bilayer BiOI by ML-r2SCAN+rVV10 (remark: this method failed a lab check) => work of separation 0.27 J/m²